Estimates for ideal, clean interfaces

Crystal & Functional & Remark & W_sep [J m⁻²] \\
\hline
Ca (100) (Fm-3m) on a PdCu3 (100) (Pm-3m) substrate & surrogate r2SCAN+rVV10 & - & 2.45 \\
BaBiO3 (111) (C2/m) on a NbRuSb (110) (F-43m) substrate & surrogate r2SCAN+rVV10 & - & 3.17 \\
Ag (110) (Fm-3m) on a MoP2 (010) (Cmc21) substrate & surrogate r2SCAN+rVV10 & - & 1.48 \\
Nb2Se9 (010) (P-1) on a TlF (100) (Pbcm) substrate & surrogate r2SCAN+rVV10 & - & 0.21 \\
Cr3C (010) (Pnma) on a CuAlSe2 (101) (I-42d) substrate & surrogate r2SCAN+rVV10 & this method failed a lab check: work of separation & 2.97 \\
R-3m MgCN2(01-12) on Fm-3m LiF(100) & surrogate r2SCAN+rVV10 & - & 0.46 \\
YAg (110) (Pm-3m) on a PbSb2O6 (10-12) (P-31m) substrate & surrogate r2SCAN+rVV10 & this method failed a lab check: work of separation & 3.96 \\
Pd2Si (11-21) (P-62m) on a GeO2 (01-11) (P3121) substrate & surrogate r2SCAN+rVV10 & this method failed a lab check: work of separation & 2.03 \\
Fd-3m LuIr2(100) on I-42d SiO2(100) & surrogate r2SCAN+rVV10 & this method failed a lab check: work of separation & 2.45 \\
YP (100) (Fm-3m) on a LiH (100) (Fm-3m) substrate & surrogate r2SCAN+rVV10 & this method failed a lab check: work of separation & 0.44 \\
HfMo2 (110) (Fd-3m) on a Pt (110) (Fm-3m) substrate & surrogate r2SCAN+rVV10 & - & 5.76 \\
HoTl (111) (Pm-3m) on an YZn (110) (Pm-3m) substrate & surrogate r2SCAN+rVV10 & - & 2.04 \\
P-3m1 TiS2(0001) on P-421m BaS3(001) & surrogate r2SCAN+rVV10 & - & 0.2 \\
Te (10-10) (P3121) on a Zn2SnO4 (100) (Imma) [spinel (110)] substrate & surrogate r2SCAN+rVV10 & - & 0.73 \\
Ti2GaN (0001) (P63/mmc) on a Ta3AlC2 (0001) (P63/mmc) substrate & surrogate r2SCAN+rVV10 & - & 5.77 \\
P63/mmc Ti2AlN(0001) on P21 Te2O5(001) & surrogate r2SCAN+rVV10 & this method failed a lab check: work of separation & 3.98 \\